Ir(001) on Sc2O3(110) (bixbyite structure) by ML-r2SCAN+rVV10 with HSE06 band edges → n-type Schottky barrier height 2.71 eV
Pd(111) deposited on LaInO₃(100) by ML-r2SCAN+rVV10 with HSE06 band edges → n-type Schottky barrier height 2.06 eV
Au(111) deposited on SrO-ended SrTiO₃(001) by ML-r2SCAN+rVV10 with HSE06 band edges → n-type Schottky barrier height 2.28 eV
Cr(110) deposited on SrO(110) by ML-r2SCAN+rVV10 with HSE06 band edges → n-type Schottky barrier height 0.90 eV
Ni(111) on NaCl(001) (rock salt structure) by ML-r2SCAN+rVV10 with HSE06 band edges → n-type Schottky barrier height 2.73 eV
Pt(001) on NaTaO3(010) (orthorhombic perovskite structure) by ML-r2SCAN+rVV10 with HSE06 band edges → n-type Schottky barrier height 1.13 eV
Zn(0001) on CaCO3(10−14) (calcite structure) by ML-r2SCAN+rVV10 with HSE06 band edges → n-type Schottky barrier height 3.49 eV
CuAu(101) deposited on LaPO₄(010) by ML-r2SCAN+rVV10 with HSE06 band edges → n-type Schottky barrier height 3.97 eV
Hf(0001) deposited on WO₃(010) by ML-r2SCAN+rVV10 with HSE06 band edges → n-type Schottky barrier height -0.08 eV
Pd(111) deposited on KCl(110) by ML-r2SCAN+rVV10 with HSE06 band edges → n-type Schottky barrier height 3.06 eV
Sn(100) deposited on β-silicon nitride-structured Si₃N₄(101̄0) by ML-r2SCAN+rVV10 with HSE06 band edges → n-type Schottky barrier height 3.48 eV
Pt₃Sn(111) deposited on LaScO₃(100) by ML-r2SCAN+rVV10 with HSE06 band edges → n-type Schottky barrier height 3.02 eV
Fe(110) deposited on LaAlO₃(112̄0) by ML-r2SCAN+rVV10 with HSE06 band edges → n-type Schottky barrier height 1.36 eV
In(101) deposited on LaPO₄(001) by ML-r2SCAN+rVV10 with HSE06 band edges → n-type Schottky barrier height 2.82 eV
Mg(0001) on SiC(10−10) (4H structure) by ML-r2SCAN+rVV10 with HSE06 band edges → n-type Schottky barrier height 1.61 eV
Pd(111) deposited on InTaO₄(010) by ML-r2SCAN+rVV10 with HSE06 band edges → n-type Schottky barrier height 2.38 eV
Re(0001) on BeO(10−10) (wurtzite structure) by ML-r2SCAN+rVV10 with HSE06 band edges → n-type Schottky barrier height 5.35 eV
Cu₃Au(111) deposited on BaO(001) by ML-r2SCAN+rVV10 with HSE06 band edges → n-type Schottky barrier height 1.80 eV
RuAl(110) deposited on Si-ended La₂SiO₅(010) by ML-r2SCAN+rVV10 with HSE06 band edges → n-type Schottky barrier height 2.21 eV
K(110) on Bi2O3(010) (bismite structure) by ML-r2SCAN+rVV10 with HSE06 band edges → n-type Schottky barrier height 0.39 eV
Rh(001) deposited on Al₂SiO₅(101) by ML-r2SCAN+rVV10 with HSE06 band edges → n-type Schottky barrier height 3.24 eV
Fe(110) deposited on corundum-structured In₂O₃(112̄0) by ML-r2SCAN+rVV10 with HSE06 band edges → n-type Schottky barrier height -0.68 eV
Ir(111) deposited on Y₂O₃(110) by ML-r2SCAN+rVV10 with HSE06 band edges → n-type Schottky barrier height 2.86 eV
Al₃Sc(111) deposited on CaZrO₃(001) by ML-r2SCAN+rVV10 with HSE06 band edges → n-type Schottky barrier height 1.23 eV
Ir(001) deposited on LaAlO₃(112̄0) by ML-r2SCAN+rVV10 with HSE06 band edges → n-type Schottky barrier height 2.15 eV
Ta(110) deposited on Y₂SiO₅(001) by ML-r2SCAN+rVV10 with HSE06 band edges → n-type Schottky barrier height 2.47 eV
In(101) deposited on KCl(001) by ML-r2SCAN+rVV10 with HSE06 band edges → n-type Schottky barrier height 2.68 eV
Au(111) on LaOBr(001) (matlockite structure) by ML-r2SCAN+rVV10 with HSE06 band edges → n-type Schottky barrier height 2.13 eV
Ni(001) deposited on 4H-structured SiC(112̄0) by ML-r2SCAN+rVV10 with HSE06 band edges → n-type Schottky barrier height 1.63 eV
Mo(110) deposited on InTaO₄(1̄11) by ML-r2SCAN+rVV10 with HSE06 band edges → n-type Schottky barrier height 1.57 eV
Pb(001) deposited on BeAl₂O₄(100) by ML-r2SCAN+rVV10 with HSE06 band edges → n-type Schottky barrier height 4.98 eV
TiN(001) deposited on MgTiO₃(101̄4) by ML-r2SCAN+rVV10 with HSE06 band edges → n-type Schottky barrier height 0.65 eV